Machine-learning estimates, not calculations

Calculations on the rhombohedral Al6Ge5(10-11)/orthorhombic CaNb2O4(010) interface with ML-estimated r²SCAN+rVV10 yield a work of separation of 1.23 J m-2. With ML-estimated r²SCAN+rVV10, we obtain for the cubic CuI(110)/trigonal CuScS2(11-20) interface a work of separation of 0.49 J m-2. With ML-estimated r²SCAN+rVV10, we obtain for the cubic PtSn2(110)/hexagonal Ti2GaN(10-11) interface a work of separation of 2.01 J m-2. With ML-estimated r²SCAN+rVV10, we obtain for the hexagonal Hf2S(10-12)/monoclinic Ni3Sn4(100) interface a work of separation of 3.58 J m-2. Calculations on the orthorhombic InGaN2(110) [wurtzite (10-10)]/cubic NaCl(100) interface with ML-estimated r²SCAN+rVV10 yield a work of separation of 0.57 J m-2. With ML-estimated r²SCAN+rVV10, we obtain for the cubic Fe(100)/tetragonal SrNb4O6(001) interface a work of separation of 2.82 J m-2. Calculations on the cubic NiMnSb(100)/triclinic Nb2Se9(001) interface with ML-estimated r²SCAN+rVV10 (remark: this method failed a lab check: work of separation) yield a work of separation of 2.07 J m-2. Calculations on the cubic TaC(100)/cubic Mg2Si(111) interface with ML-estimated r²SCAN+rVV10 (remark: this method failed a lab check: work of separation) yield a work of separation of 1.04 J m-2. With ML-estimated r²SCAN+rVV10, we obtain for the cubic Co2MnSn(111)/trigonal HfSe2(0001) interface (remark: this method failed a lab check: work of separation) a work of separation of 1.31 J m-2. Calculations on the CoSi2(111)/Li(110) interface with ML-estimated r²SCAN+rVV10 (remark: this method has passed no lab check, and failed one on pairs that react) yield a work of separation of 2.48 J m-2. Calculations on P63/mmc Be(10-10) on P6/mmm ScB2(11-20) with ML-estimated r²SCAN+rVV10 yield a work of separation of 3.7 J m-2. With ML-estimated r²SCAN+rVV10, we obtain for the cubic Rh2P(111)/hexagonal Lu(10-10) interface a work of separation of 3.64 J m-2. Calculations on the rhombohedral SrSn2As2(0001)/cubic Cu3Au(110) interface with ML-estimated r²SCAN+rVV10 yield a work of separation of 1.3 J m-2. With ML-estimated r²SCAN+rVV10, we obtain for the orthorhombic Ti2Se(100)/hexagonal CaIn2P2(0001) interface (remark: this method failed a lab check: work of separation) a work of separation of 2.02 J m-2. Calculations on the orthorhombic LaGaO3(001)/cubic SrTiO3(110) interface with ML-estimated r²SCAN+rVV10 yield a work of separation of 3.03 J m-2. With ML-estimated r²SCAN+rVV10, we obtain for the Li-terminated LiAlO2(101)/Ba(110) interface (remark: this method failed a lab check: a work of adhesion's change between two substrates) a work of separation of 0.57 J m-2. With ML-estimated r²SCAN+rVV10, we obtain for the cubic NbIr3(111)/hexagonal ThIr5(0001) interface a work of separation of 5.76 J m-2. With ML-estimated r²SCAN+rVV10, we obtain for Ir(111) on Nb-ended NbB2(0001) (aluminium diboride structure) (remark: this method has passed no lab check, and failed one on pairs that react) a work of separation of 6.34 J m-2. With ML-estimated r²SCAN+rVV10, we obtain for the cubic Co2MnAl(100)/cubic CoCr2O4(100) interface (remark: this method failed a lab check: work of separation) a work of separation of 3.06 J m-2. Calculations on the cubic Ag(110)/cubic Fe3O4(111) interface with ML-estimated r²SCAN+rVV10 yield a work of separation of 1.87 J m-2. With ML-estimated r²SCAN+rVV10, we obtain for the orthorhombic TaB(001)/hexagonal SrAgP(10-10) interface (remark: this method failed a lab check: work of separation) a work of separation of 1.89 J m-2. With ML-estimated r²SCAN+rVV10, we obtain for the tetragonal Ca4Bi2O(001)/orthorhombic SrCO3(101) interface a work of separation of 0.51 J m-2. Calculations on the tetragonal Ta5Si3(110)/cubic TbZn(100) interface with ML-estimated r²SCAN+rVV10 yield a work of separation of 3.59 J m-2. With ML-estimated r²SCAN+rVV10, we obtain for the cubic Rh(110)/cubic GaSb(110) interface (remark: this method failed a lab check: work of separation) a work of separation of 3.01 J m-2.